Calculated results with some random noise added

Crystal	Space group	System	Theory	Remark	Result
hexagonal La2O3	P-3m1	F on the O site	approximate HSE06	-	transition level above valence band (+1/-1) 4.7 eV
monoclinic HfO2	-	-3 state of interstitial N atoms	approximate r2SCAN	The r2SCAN search in 96 sites also met a path whose top is at only about 1.3 eV	kinetic barrier to long-range diffusion (within the (1 0 0) plane) 2.62 eV
InGaZnO4	P2/m	1NN complex of the Zn monovacancy with an empty Zn lattice site, an ordered alloy	approximate HSE06	v_Zn–v_Zn(0) can rearrange into a lower defect; v_Zn–v_Zn can rearrange into a lower defect	0/-1 thermodynamic level (from VBM) 1.27 eV
HfZrO4	Pc	C_O-F_O complex, an ordered alloy	approximate HSE06	-	neutral-state association energy 3.02 eV
4H-SiC	P63mc	interstitial N atom and an interstitial N atom on neighbouring sites	approximate HSE06	N_i can rearrange into a lower defect	fixed-charge binding energy for N_i(-1) + N_i(-1) → N_i–N_i(-2) 0.99 eV
α-quartz SiO2	-	Ga on Si's site next to interstitial H	approximate HSE06	-	ε(+1/0) − E_V 0.8 eV
Ga2O3	C2/m	Al on interstitial sites [+3], β-phase	approximate HSE06	-	migration enthalpy (along [0 0 1]) 0.87 eV
Y2O3	Ia-3	migration of interstitial In, bixbyite, charge +1	approximate HSE06	-	activation energy for migration (in all three dimensions) 0.76 eV
monoclinic ZrO2	P21/c	1NN complex of substitutional Ta on the Zr site with substitutional La on the Zr site	approximate HSE06	-	binding energy for E_F pinned at the conduction band's bottom 0.13 eV